Estimated by a model fitted to DFT

Within ML-estimated DFT-HSE06, Al on Hf's site next to interstitial K in HfO2 in Pca21 is found to have an E_b for Fermi energy at mid-gap (energy released on pairing) of 0.94 eV.